Surrogate-model predictions

A F atom occupying an As site next to a N_As substitution in cubic BAs was studied in ML-HSE06 (remark: shallow levels aren't counted), where its +1/0 charge-state transition energy above the VBM equals 0.81 eV.
Within surrogate HSE06, the nearest-neighbour configuration of a single F interstitial and a vacant Zr site in monoclinic ZrO2 (P21/c) is found to have a binding energy associated with v_Zr(-2) + F_i(-1) → v_Zr–F_i(-3) of 1.5 eV.